| crystal | symmetry | theory | result |
|---|---|---|---|
| tetragonal SrMg6La2 | P4/mmm | ML-r2SCAN | interband contribution to ε2 at 1.5 eV 28.8 |
| Bi2CrS4 | P-1 | ML-r2SCAN+rVV10 | absolute DOS spin polarization at EF 0.1 % |
| cubic CoTiO3 (cobalt(II) titanate) | Pm-3m | ML-r2SCAN | cohesive energy 5.85 eV per atom |
| monoclinic K2CaCe2S6 | C2/m | ML-r2SCAN with spin–orbit coupling | magnitude of the conduction-band spin splitting 0.0 meV |